Surrogate-model predictions

* monoclinic HfO2, substitutional Te on the O site immediately neighbouring the Be interstitial: estimated HSE06 binding energy of the neutral pair 0.72 eV
* 3C-SiC, Pt-on-C substitution immediately neighbouring interstitial H: surrogate HSE06 (remark: shallow levels aren't counted) 0/-1 level, VBM-referenced 1.72 eV